{"compound": "BaHgO2", "space_group": "Pmc21, No. 26", "method": "ML-HSE06", "high-frequency dielectric constant": 4.02}
{"compound": "TlIn3P4", "space_group": "P-43m, No. 215", "method": "ML-HSE06", "high-frequency dielectric constant": 10.2}